Task: estimate the ML-r²SCAN+rVV10 with HSE06 band edges result for Pmc21 AlGaN2(100) [wurtzite (11-20)] on Cmc21 Bi2GeO5(100).
Answer: barrier height for holes going from AlGaN2 to Bi2GeO5 0.61 eV

Q: What does ML-r²SCAN+rVV10 with HSE06 band edges give for the Lu2O3(110) (Ia-3)/GdAlO3(001) (Pnma) heterojunction (remark: 4f levels left out)?
A: The barrier height for holes going from Lu2O3 to GdAlO3 is 0.35 eV.

Task: estimate the ML-r²SCAN+rVV10 with HSE06 band edges result for the KI(110) (Fm-3m)/ZnAl2S4(110) (Fd-3m) heterojunction, fit 2.
Answer: barrier height for holes going from KI to ZnAl2S4 0.46 eV

Task: estimate the ML-r²SCAN+rVV10 with HSE06 band edges result for the TiO2(100) (P42/mnm)/Ge(110) (Fd-3m) heterojunction.
Answer: barrier height for holes going from TiO2 to Ge -2.99 eV

Task: estimate the ML-r²SCAN+rVV10 with HSE06 band edges result for P21/c HfO2(10-1) on Pmn21 Cu2CdSiS4(110).
Answer: barrier height for holes going from HfO2 to Cu2CdSiS4 -2.21 eV

Q: What does ML-r²SCAN+rVV10 with HSE06 band edges give for the SrMg2N2(0001) (P-3m1)/LaAlO3(01-12) (R-3c) heterojunction?
A: The barrier height for holes going from SrMg2N2 to LaAlO3 is 1.85 eV.

Q: What does ML-r²SCAN+rVV10 with HSE06 band edges give for the MnTiO3(10-14) (R-3)/TiO2(100) (P42/mnm) heterojunction?
A: The barrier height for holes going from MnTiO3 to TiO2 is 0.87 eV.

Task: estimate the ML-r²SCAN+rVV10 with HSE06 band edges result for the BaB2Se6(001) (Cmce)/OsSb2(101) (Pnnm) heterojunction.
Answer: barrier height for holes going from BaB2Se6 to OsSb2 -0.99 eV

Task: estimate the ML-r²SCAN+rVV10 with HSE06 band edges result for the WSe2(0001) (P63/mmc)/Bi2Te2S(0001) (R-3m) heterojunction.
Answer: barrier height for holes going from WSe2 to Bi2Te2S 0.25 eV

Task: estimate the ML-r²SCAN+rVV10 with HSE06 band edges result for the SiO2(101) (I-42d)/TiO2(101) (I41/amd) heterojunction.
Answer: barrier height for holes going from SiO2 to TiO2 -0.76 eV

Q: What does ML-r²SCAN+rVV10 with HSE06 band edges give for Cmcm InI(001) on P42/nmc HfO2(101)?
A: The barrier height for holes going from InI to HfO2 is 3.41 eV.

Q: What does ML-r²SCAN+rVV10 with HSE06 band edges give for P-4m2 AlInP2(001) [zincblende (100)] on Pna21 LiB3O5(100)?
A: The barrier height for holes going from AlInP2 to LiB3O5 is 4.65 eV.

Task: estimate the ML-r²SCAN+rVV10 with HSE06 band edges result for the SnS2(0001) (P-3m1)/InSb(110) (F-43m) heterojunction.
Answer: barrier height for holes going from SnS2 to InSb -2.09 eV

Task: estimate the ML-r²SCAN+rVV10 with HSE06 band edges result for the NaCl(100) (Fm-3m)/BaMg2Sb2(0001) (P-3m1) heterojunction.
Answer: barrier height for holes going from NaCl to BaMg2Sb2 -4.50 eV

Task: estimate the ML-r²SCAN+rVV10 with HSE06 band edges result for the Ba2ZnN2(101) (I4/mmm)/BaTiO3(210) (P4mm) heterojunction.
Answer: barrier height for holes going from Ba2ZnN2 to BaTiO3 1.80 eV

Q: What does ML-r²SCAN+rVV10 with HSE06 band edges give for the Ga2AsP(100) (P-4m2) [zincblende (110)]/In2Ge2O7(110) (C2/m) heterojunction?
A: The barrier height for holes going from Ga2AsP to In2Ge2O7 is 3.34 eV.

Q: What does ML-r²SCAN+rVV10 with HSE06 band edges give for Fm-3m MnO(100) on P21/c HfO2(10-1)?
A: The barrier height for holes going from MnO to HfO2 is 1.50 eV.

Task: estimate the ML-r²SCAN+rVV10 with HSE06 band edges result for P21 HfZrO4(001) [ferroelectric hafnia (100)] on P63mc CdSe(11-20).
Answer: barrier height for holes going from HfZrO4 to CdSe -2.32 eV

Q: What does ML-r²SCAN+rVV10 with HSE06 band edges give for the CrSi2(10-10) (P6222)/MgCN2(01-12) (R-3m) heterojunction?
A: The barrier height for holes going from CrSi2 to MgCN2 is 2.83 eV.

Task: estimate the ML-r²SCAN+rVV10 with HSE06 band edges result for the SrMg2N2(0001) (P-3m1)/La2Zr2O7(110) (Fd-3m) heterojunction.
Answer: barrier height for holes going from SrMg2N2 to La2Zr2O7 2.70 eV

Task: estimate the ML-r²SCAN+rVV10 with HSE06 band edges result for P-3m1 MgCl2(0001) on Immm K2PtS2(013), fit 2.
Answer: barrier height for holes going from MgCl2 to K2PtS2 -4.97 eV

Q: What does ML-r²SCAN+rVV10 with HSE06 band edges give for I41/amd ThCl4(101) on P3221 SiO2(01-11), fit 2?
A: The barrier height for holes going from ThCl4 to SiO2 is 1.06 eV.

Q: What does ML-r²SCAN+rVV10 with HSE06 band edges give for the LaP(100) (Fm-3m)/Sb2S3(100) (Pnma) heterojunction, fit 2?
A: The barrier height for holes going from LaP to Sb2S3 is 1.23 eV.

Q: What does ML-r²SCAN+rVV10 with HSE06 band edges give for the BaZnO2(01-12) (P3121)/BaTiO3(110) (P4mm) heterojunction?
A: The barrier height for holes going from BaZnO2 to BaTiO3 is 0.32 eV.